Predictions of a model fitted to DFT for materials that may not exist

ML-r2SCAN with HSE06 band edges run on RbLiGd₂S₄ [Cmcm], missing S atom, optimal growth conditions for forming the defect (remark: further charges may be stable) finished: formation energy with the Fermi level at midgap = -0.2 eV